Estimates for ideal, clean interfaces

Q: What does ML-predicted r2SCAN+rVV10 give for the orthorhombic ZnCl₂ (010)/cubic antiperovskite Na₃OCl (110) interface?
A: The work of separation is 1.17 J/m².

Task: estimate the ML-predicted r2SCAN+rVV10 result for the hexagonal CdS (0001)A/orthorhombic SrCaGe (001) interface.
Answer: work of separation 1.41 J/m²

Task: estimate the ML-predicted r2SCAN+rVV10 result for the monoclinic Nb₆C₅ (111̄)/hexagonal Ho (101̄1) interface.
Answer: work of separation 3.6 J/m²

Task: estimate the ML-predicted r2SCAN+rVV10 result for Pm-3m LaPd3(110) on I4/m Ti5Se4(110).
Answer: work of separation 1.8 J/m²

Task: estimate the ML-predicted r2SCAN+rVV10 result for the Cu3Au-type VIr₃ (110)/orthorhombic P (010) interface (remark: this method failed a lab check: work of separation).
Answer: work of separation 3.63 J/m²

Task: estimate the ML-predicted r2SCAN+rVV10 result for the monoclinic ZrTe₃ (001)/cubic Ta₃Al₂C (110) interface.
Answer: work of separation 1.66 J/m²

Q: What does ML-predicted r2SCAN+rVV10 give for the tetragonal PbTiO₃ (100)/ReO3-type ScF₃ (100) interface?
A: The work of separation is 0.71 J/m².

Q: What does ML-predicted r2SCAN+rVV10 give for the tetragonal TaRu (101)/cubic BaS (100) interface (remark: this method failed a lab check: work of separation)?
A: The work of separation is 1.56 J/m².

Task: estimate the ML-predicted r2SCAN+rVV10 result for the face-centered cubic Pb (110)/cubic In₂O₃ (100) interface (remark: this method failed a lab check: work of separation).
Answer: work of separation 1.75 J/m²

Q: What does ML-predicted r2SCAN+rVV10 give for the cubic InAs (110)/orthorhombic RbO (011) interface?
A: The work of separation is 0.26 J/m².

Task: estimate the ML-predicted r2SCAN+rVV10 result for Ni (111) on top of LiCl (110) (remark: this method failed a lab check: a work of adhesion's change between two substrates).
Answer: work of separation 0.66 J/m²

Q: What does ML-predicted r2SCAN+rVV10 give for P6/mmm BaAg5(11-21) on Fm-3m KBr(100) (remark: this method failed a lab check: work of separation)?
A: The work of separation is 0.38 J/m².

Task: estimate the ML-predicted r2SCAN+rVV10 result for Fm-3m BaF2(111) on R-3 CrI3(0001).
Answer: work of separation 0.21 J/m²

Q: What does ML-predicted r2SCAN+rVV10 give for the cubic Ge (100)/cubic SnF₃ (100) interface?
A: The work of separation is 0.54 J/m².

Q: What does ML-predicted r2SCAN+rVV10 give for Imm2 Cu2GeTe3(101) on Fm-3m PbS(111) (remark: this method failed a lab check: work of separation)?
A: The work of separation is 0.41 J/m².

Task: estimate the ML-predicted r2SCAN+rVV10 result for the CsCl-type HoMg (100)/body-centered cubic W (111) interface.
Answer: work of separation 3.68 J/m²